ML estimates for possibly hypothetical materials (not simulated directly)

GaB5O8(OH)2 in C2, at 300 K | ML-r2SCAN | κ_L along c: 24 W/m·K
C13H13BrO3S in P-1, #2, absolute temperature 300 K | ML-r2SCAN | κ_L along c: 1.3 W/m·K
Co6MnO8Zn in P4/mmm, #123, absolute temperature 300 K | ML-r2SCAN+U | κ_L along c: 19 W/m·K
O7Sn2Sr3 in P4/ncc, #130, absolute temperature 300 K | ML-r2SCAN | κ_L along c: 2.1 W/m·K
AgBi2O6Ta in P21/c, #14, absolute temperature 300 K | ML-r2SCAN | κ_L along c: 1.3 W/m·K
Ca2FeAsO6 in P-1, at 300 K | ML-r2SCAN+U | κ_L along c: 4 W/m·K
F6MgNi2 in P-31m, #162, absolute temperature 300 K | ML-r2SCAN+U | κ_L along c: 10 W/m·K
Ba3Ge2O7 in I4/mmm, #139, absolute temperature 300 K | ML-r2SCAN | κ_L along c: 3.2 W/m·K
AgAuO4Ti2 in P-6m2, #187, absolute temperature 300 K | ML-r2SCAN | κ_L along c: 17 W/m·K
B4Cd6O35P6Pt4 in P-1, #2, absolute temperature 300 K | ML-r2SCAN | κ_L along c: 2.2 W/m·K
Be5I4Br6 in I-42m, at 300 K | ML-r2SCAN+rVV10 | κ_L along c: 0.7 W/m·K
Al2CrSe4 in P21/c, at 300 K | ML-r2SCAN+rVV10 | κ_L along c: 1.4 W/m·K
PaCl3 in P31, at 300 K | ML-r2SCAN+rVV10 | κ_L along c: 1.4 W/m·K
Hg11P4S2Se7 in P1, #1, absolute temperature 300 K | ML-r2SCAN+rVV10 | κ_L along c: 0.32 W/m·K
AgSe2Tb in P-421m, #113, absolute temperature 300 K | ML-r2SCAN+rVV10 | κ_L along c: 1.4 W/m·K
AcAs3S5 in P21/m, at 300 K | ML-r2SCAN+rVV10 | κ_L along c: 1.0 W/m·K